Rough figures, taken from calculations and perturbed at random.

Modelling C on O's site next to Y on Zr's site in monoclinic ZrO2 (P21/c) with approximate DFT (r2SCAN), one finds that the minimum energy found with respect to the nearest pair for charge -3 and defect–defect distance 3.88 Å is about -0.42 eV.
In the approximate hybrid DFT (HSE06) description of C on Si's site next to C on Si's site in α-quartz SiO2 (P3221) (remark: C_Si–C_Si(0) may not be converged), the complex binding energy (neutral defects, positive means attraction) is about -0.78 eV.
According to approximate DFT (r2SCAN), the segregation energy normalised per defect for a Ru (10-15) GB with O segregated to interstice 3, C to the expanded substitutional site and S to the compressed substitutional site equals about -1.1 eV.
Here the electron injection barrier for Ga2AsP(001) contacted by Tm (remark: this method failed a lab check: a barrier's change between two contacts on one III–V crystal; this method failed a lab check: a barrier's change between two nitrides or other such compounds on Si or Ge; 4f levels left out) is given by approximate r2SCAN with HSE06 band edges as 0.5 eV.
The approximate DFT (r2SCAN) functional places the E_b (solute–vacancy, positive = attractive) for Al migration by the vacancy mechanism in Ni (Fm-3m, fcc, on Ni's site, paired with a vacancy of Ni) at about 0.07 eV.
